Learned estimates of DFT results for possibly hypothetical materials:

We ran ML-DFT (r2SCAN) on Sr2PaSb3 in C2/m and found that its electron effective mass is 2.15 m0.
We ran ML-DFT (r2SCAN) on Mg14CuBaO16 in No. 123 and found that its electron effective mass is 4.7 m0.
When WInOF2 in No. 58 is calculated with ML-r2SCAN+U+rVV10, the electron effective mass is 0.49 m0.
We ran ML-DFT (r2SCAN) on Y2LaN3 in No. 169 and found that its electron effective mass is 0.51 m0.
When NaTlHgNpTe4 in I222 is calculated with ML-r2SCAN+rVV10, the electron effective mass is 4.1 m0.
When ordered Sr0.5Ca0.5S in No. 123 is calculated with ML-r2SCAN+rVV10, the electron effective mass is 0.42 m0.
When CaCuTcO6 in P312 is calculated with ML-DFT (r2SCAN), the electron effective mass is 4.1 m0.
We ran ML-r2SCAN+U on MoUBa2O6 in No. 225 and found that its electron effective mass is 2.17 m0.
We ran ML-DFT (r2SCAN) on ordered In0.5Ga0.5F2 in No. 15 and found that its electron effective mass is 0.62 m0.
We ran ML-r2SCAN+rVV10 on Se8H3F2NO in No. 19 and found that its electron effective mass is 1.91 m0.
When C16H12BrN3S in No. 2 is calculated with ML-DFT (r2SCAN), the electron effective mass is 6.4 m0.
When ScSe2 in No. 14 is calculated with ML-DFT (r2SCAN), the electron effective mass is 0.48 m0.